All values below are estimates from a machine-learned model of what the named method would give, not calculations or measurements. Some random noise has been added.

System: Cu(111) on Ga2O3(100) (β-gallia structure) with an amount of Al equivalent to 0.30 ML trapped beneath the film (remark: not checked against measurements); functional: estimated r²SCAN; work of separation after relaxation: 1.59 J/m2.
Turning to the Ag(111)/Ti-terminated Ti5Si3(10-11) (Mn5Si3 type) stack with 4.9 atoms/nm² of O between the layers (remark: not checked against measurements), the estimated r²SCAN relaxed separation work amounts to 1.0 J/m2.
Our estimated r²SCAN estimate of the interfacial work of separation (both surfaces relaxed, impurity retained by the one that binds it more strongly) for the Cu(111)/B-terminated NbB2(0001) (aluminium diboride type) junction incorporating 12.0 atoms of Zr per square nanometre (remark: not checked against measurements) is about 3.5 J/m2.
Checked the estimated r²SCAN+rVV10 relaxed separation work for Pd(001) in contact with Al2O3(11-20) (corundum structure) across an interface containing 1 ML of Mg (remark: this method failed a lab check: a work of adhesion's change between two substrates) and got about 1.81 J/m2.
For the TiN(001)/TiSi2(111) (C49 structure) stack with 0.21 ML of H between the layers (remark: this method has passed no lab check, and failed one on pairs that react), the estimated r²SCAN+rVV10 work of adhesion (energy per area to part the interface into relaxed surfaces, leaving the impurity where the energy is lower) is about 0.94 J/m2.
The short answer is that the estimated r²SCAN+rVV10 relaxed work of separation (cost per unit area of detaching the film, with the impurity on the more favourable face) for the La(111)/HfC(001) (rock salt type) junction incorporating C at 12.8 atoms per nm² (remark: this method has passed no lab check, and failed one on pairs that react) is 1.2 J/m2.
The estimated r²SCAN relaxed separation work for Ag(111) in contact with InTaO4(010) (wolframite type) across an interface containing B at 0.65 monolayer coverage (remark: not checked against measurements) is about 0.95 J/m2.
When Pt(001) in contact with PtCoO2(11-20) (delafossite type) across an interface containing 5.8e14 atoms/cm² of H (remark: this method has passed no lab check, and failed one on pairs that react) is treated with estimated r²SCAN+rVV10, the relaxed separation energy per unit area is about 2.2 J/m2.
For the film-substrate work of separation (including relaxation, with the impurity remaining on the surface where it is more stable) for a film of In(101) on B-terminated MgB2(0001) (aluminium diboride type) with 2.7 atoms of S per square nanometre at the interface (remark: this method has passed no lab check, and failed one on pairs that react), the estimated r²SCAN+rVV10 value is 1.9 J/m2.
Using estimated r²SCAN+rVV10, we find that the relaxed interfacial work of separation for the Be(0001)/MgF2(101) (rutile type) interface with Cr at 11.8 atoms per nm² (remark: this method failed a lab check: a work of adhesion's change between two substrates) is 0.8 J/m2.
We consider a layer of Pt(001) on a substrate of PtCoO2(11-20) (delafossite type) with 10.4 atoms/nm² of C sandwiched between them (remark: not checked against measurements), for which the estimated r²SCAN work of separation (relaxed separated slabs minus the joined interface, per unit area, with the impurity on its preferred side) is about 1.65 J/m2.
Estimated r²SCAN+rVV10 relaxed adhesion energy (work per area to split the interface, minimized over which surface keeps the impurity) for a layer of Sb(0001) on a substrate of MgTiO3(10-14) (ilmenite type) with C at an areal density of 4.0 nm^-2 sandwiched between them (remark: this method failed a lab check: a work of adhesion's change between two substrates): about 0.5 J/m2.
In the case of an overlayer of Ga(010) on TaB(111) (CrB type) with Ti at a coverage of 1.00 ML at the buried interface (remark: this method has passed no lab check, and failed one on pairs that react), the work of separation from estimated r²SCAN+rVV10 is about 3.9 J/m2.
The estimated r²SCAN prediction for the relaxed film-substrate work of separation of Ag(111) on RuO2(110) (rutile type) with S at a dose of 3.4e14 cm^-2 trapped beneath the film (remark: not checked against measurements) is about 0.93 J/m2.
What does estimated r²SCAN+rVV10 give for the work of separation (relaxed separated slabs minus the joined interface, per unit area, with the impurity on its preferred side) of La(111) in contact with Ti2N(101) (anti-rutile type) across an interface containing 6.2 N atoms per square nanometre (remark: this method has passed no lab check, and failed one on pairs that react)? 2.76 J/m2.
